These calculated values have been blurred a little, so none is exact

| formula | space group | case | theory | remark | result |
|---|---|---|---|---|---|
| α-quartz SiO2 | - | nearest-neighbour pair of Hf at a site normally held by Si and interstitial Cu | approximate HSE06 | the host may rearrange around Hf_Si–Cu_i(-1); the host may rearrange around Cu_i(-1) | charge-conserving binding energy for Hf_Si(0) + Cu_i(-1) → Hf_Si–Cu_i(-1) 1.54 eV |
| polar orthorhombic HfO2 | - | substitutional Zr on the Hf site paired with the La-on-Hf substitution at nearest-neighbour distance | approximate HSE06 | the host may rearrange around La_Hf–Zr_Hf(+1); the host may rearrange around La_Hf–Zr_Hf(+2) | ε(+2/+1) measured down from the conduction band edge 5.55 eV |
| silicon | - | complex of one Co atom in an interstitial position and C at a site normally held by Si at nearest-neighbour separation | approximate HSE06 | - | neutral binding energy 0.09 eV |
| TiO2 | I41/amd | -5 state of Y substituting Ti and migrating via a Ti vacancy, anatase | approximate HSE06 | The guest and the vacancy have formal charges of one sign, so they may repel, and be kept together only by the definition | migration energy (along [0 1 0]) 2.2 eV |
| α-GaN | - | complex of Sc substituting for Ga and a Ga atom at an interstitial site | approximate HSE06 | Sc_Ga–Ga_i(+3) has rearranged away from the named sites; Sc_Ga–Ga_i(+1) has rearranged away from the named sites | thermodynamic charge transition level (+3/+1) from the valence band 1.94 eV |
| fluorite CaF2 | - | complex of substitutional oxygen on the fluorine sublattice and a fluorine vacancy | approximate HSE06 | - | transition level above valence band (0/-1) 8.49 eV |
| monoclinic ZrO2 | - | substitutional C on the O site in the first coordination shell of Hf occupying one Zr site | approximate HSE06 | - | binding energy with the Fermi level at the conduction band's bottom -0.01 eV |
| crystalline InGaZnO4, with Ga and Zn ordered in rows | - | vacant Ga site with one Hf atom in place of a host In atom as its nearest neighbour | approximate HSE06 | Hf_In–v_Ga(+2) can rearrange into a lower defect; the host may rearrange around Hf_In–v_Ga(+2); Hf_In–v_Ga can rearrange into a lower defect; the host may rearrange around v_Ga(0); v_Ga can rearrange into a lower defect | binding energy of the +2 complex 0.88 eV |
| cubic Y2O3 | Ia-3 | V_O-V_O pair | approximate HSE06 | at or just beyond a band edge in HSE06 | energy of the -1/-3 transition above the valence band top 5.68 eV |
| 3C-SiC | - | La in interstitial configuration with charge +3 | approximate r2SCAN | - | migration barrier (in all three dimensions) 3.46 eV |
| bulk 2H-MoS2 | - | Be(i)^+2 | approximate HSE06 | - | migration energy (within the (0 0 1) plane) 0.48 eV |
| Hf0.5Zr0.5O2 in hafnia's polar orthorhombic form, with Hf and Zr in alternate (001) planes | - | vacant Zr site and Ta at a site normally held by Hf on neighbouring sites | approximate HSE06 | the host may rearrange around Ta_Hf–v_Zr(0); Ta_Hf–v_Zr can rearrange into a lower defect; the host may rearrange around v_Zr(-1); v_Zr can rearrange into a lower defect | binding energy (positive if they attract) (Ta_Hf(+1) + v_Zr(-1) → Ta_Hf–v_Zr(0)) 0.24 eV |